Estimated by a model fitted to DFT

We ran surrogate HSE06 on a single Mg atom replacing Si immediately neighbouring substitutional Zr on the C site in 4H-SiC [P63mc] (remark: shallow levels aren't counted) and found that its ε(-1/-2) − E_V is 2.87 eV.